Rough figures, taken from calculations and perturbed at random

rock-salt MgO, F_O bound to a nearest-neighbour O vacancy in charge state +3 / approximate r2SCAN (remark: The guest and the vacancy have formal charges of one sign, so they may repel, and be kept together only by the definition) / migration energy (in all three dimensions) 2.12 eV
baddeleyite (ZrO2), Si in place of one Zr atom beside substitutional Nb on the Zr sublattice / approximate HSE06 / ε(0/-1) referenced to the valence band edge 4.23 eV
diamond cubic Si [Fd-3m], Ge_Si-N_i pair / approximate HSE06 / transition level below conduction band (+1/0) 0.69 eV
sapphire (Al2O3), Ga on the Al sublattice next to a vacancy left by a missing Al atom / approximate HSE06 (remark: Ga_Al–v_Al can rearrange into a lower defect; v_Al can rearrange into a lower defect) / association energy for Ga_Al(0) + v_Al(0) → Ga_Al–v_Al(0) 0.06 eV
HfZrO4 [Pc], interstitial H beside a W atom occupying a Hf site, an ordered alloy / approximate HSE06 / +3/+2 level, VBM-referenced 2.87 eV
wurtzite GaN [P63mc], nearest-neighbour pair of Li at a site normally held by Ga and Mg on the Ga sublattice / approximate HSE06 (remark: the host may rearrange around Li_Ga–Mg_Ga(+1); the host may rearrange around Li_Ga–Mg_Ga(0)) / +1/0 charge-state transition energy above the VBM 0.1 eV
zinc-blende GaP, +2 state of vacancy-assisted Se on P sites (with V_P) / approximate r2SCAN (remark: The guest and the vacancy have formal charges of one sign, so they may repel, and be kept together only by the definition; The lowest form's or the saddle's largest moves, in the smaller cell and then in HSE06, add up to over 0.8 Å, so HSE06's value is less sure) / hopping barrier for long-range diffusion (in all three dimensions) 2.97 eV
cubic Sc2O3 [Ia-3], Mg on Sc's site next to Zr on Sc's site / approximate HSE06 / charge-conserving binding energy for Mg_Sc(0) + Zr_Sc(+1) → Mg_Sc–Zr_Sc(+1) -0.04 eV
fluorite CaF2, interstitial Au carrying total charge -1 / approximate r2SCAN (remark: In r2SCAN a form with the displaced host atom further from the guest, or the host further rearranged, lies up to 0.6 eV below the lowest compact form; The lowest form's or the saddle's largest moves, in the smaller cell and then in HSE06, add up to over 0.8 Å, so HSE06's value is less sure) / migration energy (within the (1 1 1) plane) 0.28 eV
zircon, ZrSiO4, interstitially diffusing Ta in the +5 charge state / approximate HSE06 / kinetic barrier to long-range diffusion (along [0 0 1]) 1.68 eV
bixbyite In2O3, one Zn atom in place of a host In atom in the first coordination shell of the N-on-O substitution / approximate HSE06 / +3/+2 thermodynamic level below the CBM 1.08 eV
GaAs [F-43m], migration of interstitial N, zinc-blende, charge -1 / approximate HSE06 / diffusion barrier (in all three dimensions) 1.72 eV
4H-SiC, complex of a F atom occupying a C site and Si in place of one C atom / approximate HSE06 / transition level above valence band (+3/+1) 0.52 eV
zinc-blende InP, single Be atom replacing In and P substituting for In on neighbouring sites / approximate HSE06 / energy gain upon Be_In(-1) + P_In(0) → Be_In–P_In(-1) 0.59 eV
GeO2, interstitially diffusing Na [+1], rutile / approximate r2SCAN / migration energy (along [0 0 1]) 0.52 eV
m-HfO2, W on Hf's site next to Zr on Hf's site / approximate HSE06 / transition level above valence band (+2/+1) 2.77 eV
bixbyite Y2O3, Al_Y-H_i pair / approximate HSE06 / ε(+1/-1) − E_V 3.86 eV
crystalline InGaZnO4, with Ga and Zn ordered in rows, Mg in place of one Zn atom next to Sn replacing an In atom / approximate HSE06 / binding energy for all-neutral constituents 0.49 eV
α-quartz SiO2, complex of N occupying one O site and one N atom in place of a host O atom at nearest-neighbour separation / approximate HSE06 (remark: the host may rearrange around N_O–N_O(0); N_O–N_O(0) may not be converged) / binding energy in the neutral charge state 0.82 eV
β-Si3N4 [P63/m], nearest-neighbour pair of C on the Si sublattice and Ge at a site normally held by Si / approximate HSE06 (remark: the host may rearrange around C_Si–Ge_Si(-4); some electrons of C_Si–Ge_Si(-4) may be the host's own; C_Si–Ge_Si(-4) may not be converged) / CBM-referenced depth of ε(-2/-4) 0.88 eV
rutile SnO2, Si_Sn-V_Sn pair in the -4 charge state / approximate r2SCAN / migration barrier (along [0 0 1]) 1.74 eV
germanium, complex of an In atom occupying a Ge site and an extra, interstitial Li atom / approximate HSE06 / neutral complex dissociation energy 1.18 eV
InGaAs2, diffusing Be interstitials [+2], ordered zinc-blende / approximate HSE06 / migration barrier (within the (0 0 1) plane) 0.85 eV
2H-MoS2, Cl substituting for S next to an O atom occupying a S site / approximate HSE06 / +1/0 level relative to the VBM 1.04 eV